{"compound": "monoclinic SrMg2In2N4", "space_group": "Cm", "method": "ML-r²SCAN", "remark": "without LO-TO splitting", "highest phonon wavenumber at q = 0 (without LO–TO splitting) [cm^-1]": 641}
{"compound": "trigonal NaLi7Zn4O4S4", "space_group": "P3m1", "method": "ML-r²SCAN", "remark": "without LO-TO splitting", "highest phonon wavenumber at q = 0 (without LO–TO splitting) [cm^-1]": 682}
{"compound": "orthorhombic RbPdInF6", "space_group": "Pnma", "method": "ML-r²SCAN", "remark": "without LO-TO splitting", "highest phonon wavenumber at q = 0 (without LO–TO splitting) [cm^-1]": 553}
{"compound": "monoclinic Ag5Sn2Ge3W5O25", "space_group": "P21/c", "method": "ML-r²SCAN", "remark": "without LO-TO splitting", "highest phonon wavenumber at q = 0 (without LO–TO splitting) [cm^-1]": 904}
{"compound": "orthorhombic BaYCuSe3", "space_group": "Cmcm", "method": "ML-r2SCAN+rVV10", "remark": "without LO-TO splitting", "highest phonon wavenumber at q = 0 (without LO–TO splitting) [cm^-1]": 206}
{"compound": "monoclinic Y2MnTiO6", "space_group": "P21/c", "method": "ML-r2SCAN+U", "remark": "without LO-TO splitting", "highest phonon wavenumber at q = 0 (without LO–TO splitting) [cm^-1]": 672}
{"compound": "monoclinic Ge(SeO3)2", "space_group": "P21/c", "method": "ML-r²SCAN", "remark": "without LO-TO splitting", "highest phonon wavenumber at q = 0 (without LO–TO splitting) [cm^-1]": 851}
{"compound": "SmBO3", "space_group": "P-1", "method": "ML-r²SCAN", "remark": "without LO-TO splitting", "highest phonon wavenumber at q = 0 (without LO–TO splitting) [cm^-1]": 1372}
{"compound": "C15 ZrW2", "method": "ML-r²SCAN", "remark": "without LO-TO splitting", "highest phonon wavenumber at q = 0 (without LO–TO splitting) [cm^-1]": 262}
{"compound": "NiPdF6", "space_group": "P-31c", "method": "ML-r2SCAN+U", "remark": "without LO-TO splitting", "highest phonon wavenumber at q = 0 (without LO–TO splitting) [cm^-1]": 609}
{"compound": "monoclinic Ba4Al6WS8O8", "space_group": "C2/c", "method": "ML-r²SCAN", "remark": "without LO-TO splitting", "highest phonon wavenumber at q = 0 (without LO–TO splitting) [cm^-1]": 948}
{"compound": "cubic KAg3ZrS4", "space_group": "P-43m", "method": "ML-r2SCAN+rVV10", "remark": "without LO-TO splitting", "highest phonon wavenumber at q = 0 (without LO–TO splitting) [cm^-1]": 377}
{"compound": "tetragonal Mg2Zn3Ti5O15", "space_group": "P42/m", "method": "ML-r2SCAN+U", "remark": "without LO-TO splitting", "highest phonon wavenumber at q = 0 (without LO–TO splitting) [cm^-1]": 786}
{"compound": "hexagonal KNiF3", "space_group": "P6222", "method": "ML-r2SCAN+U", "remark": "without LO-TO splitting", "highest phonon wavenumber at q = 0 (without LO–TO splitting) [cm^-1]": 495}
{"compound": "triclinic Ca2GaVO6", "space_group": "P1", "method": "ML-r2SCAN+U", "remark": "without LO-TO splitting", "highest phonon wavenumber at q = 0 (without LO–TO splitting) [cm^-1]": 831}
{"compound": "AcPS", "space_group": "Pnma", "method": "ML-r²SCAN", "remark": "without LO-TO splitting", "highest phonon wavenumber at q = 0 (without LO–TO splitting) [cm^-1]": 397}
{"compound": "BaNbO2N", "space_group": "Cc", "method": "ML-r²SCAN", "remark": "without LO-TO splitting", "highest phonon wavenumber at q = 0 (without LO–TO splitting) [cm^-1]": 923}
{"compound": "orthorhombic Ag2TeS", "space_group": "Cmc21", "method": "ML-r²SCAN", "remark": "without LO-TO splitting", "highest phonon wavenumber at q = 0 (without LO–TO splitting) [cm^-1]": 283}
{"compound": "monoclinic Rb2NbF7", "space_group": "C2/c", "method": "ML-r2SCAN+rVV10", "remark": "without LO-TO splitting", "highest phonon wavenumber at q = 0 (without LO–TO splitting) [cm^-1]": 667}
{"compound": "hexagonal BaTi7Ni16Sn7", "space_group": "P63", "method": "ML-r2SCAN+rVV10", "remark": "without LO-TO splitting", "highest phonon wavenumber at q = 0 (without LO–TO splitting) [cm^-1]": 291}
{"compound": "cubic EuRu2Ge2", "space_group": "Fd-3m", "method": "ML-r²SCAN", "remark": "without LO-TO splitting", "highest phonon wavenumber at q = 0 (without LO–TO splitting) [cm^-1]": 262}
{"compound": "cubic Y3LaPd", "space_group": "Pm-3m", "method": "ML-r²SCAN", "remark": "without LO-TO splitting", "highest phonon wavenumber at q = 0 (without LO–TO splitting) [cm^-1]": 150}
{"compound": "trigonal SmGeBO5", "space_group": "P31", "method": "ML-r²SCAN", "remark": "without LO-TO splitting", "highest phonon wavenumber at q = 0 (without LO–TO splitting) [cm^-1]": 1081}
{"compound": "tetragonal Ti3Sn2", "space_group": "P4/mbm", "method": "ML-r²SCAN", "remark": "without LO-TO splitting", "highest phonon wavenumber at q = 0 (without LO–TO splitting) [cm^-1]": 288}
{"compound": "rhombohedral Rh3InMnSe2", "space_group": "R-3m", "method": "ML-r²SCAN", "remark": "without LO-TO splitting", "highest phonon wavenumber at q = 0 (without LO–TO splitting) [cm^-1]": 269}
{"compound": "monoclinic Mg3Sc4Se8", "space_group": "C2/m", "method": "ML-r²SCAN", "remark": "without LO-TO splitting", "highest phonon wavenumber at q = 0 (without LO–TO splitting) [cm^-1]": 293}
{"compound": "rhombohedral K4CdBi2", "space_group": "R-3m", "method": "ML-r²SCAN", "remark": "without LO-TO splitting", "highest phonon wavenumber at q = 0 (without LO–TO splitting) [cm^-1]": 200}
{"compound": "trigonal Ba7Mg7NiSn15O45", "space_group": "P3", "method": "ML-r²SCAN", "remark": "without LO-TO splitting", "highest phonon wavenumber at q = 0 (without LO–TO splitting) [cm^-1]": 685}
{"compound": "Cs4Dy3BiS8", "space_group": "R-3m", "method": "ML-r²SCAN", "remark": "without LO-TO splitting", "highest phonon wavenumber at q = 0 (without LO–TO splitting) [cm^-1]": 282}
{"compound": "K3NbTe4", "space_group": "Pnma", "method": "ML-r2SCAN+rVV10", "remark": "without LO-TO splitting", "highest phonon wavenumber at q = 0 (without LO–TO splitting) [cm^-1]": 256}
{"compound": "PdO2", "space_group": "C2/c", "method": "ML-r2SCAN+rVV10", "remark": "without LO-TO splitting", "highest phonon wavenumber at q = 0 (without LO–TO splitting) [cm^-1]": 680}
{"compound": "triclinic Ba10Sr3Cd3Te12S4", "space_group": "P-1", "method": "ML-r2SCAN+rVV10", "remark": "without LO-TO splitting", "highest phonon wavenumber at q = 0 (without LO–TO splitting) [cm^-1]": 233}